Ag₈CoTa₅Na₃Rb [R3m] by ML-r²SCAN => states at Fermi level 0.475 per eV per atom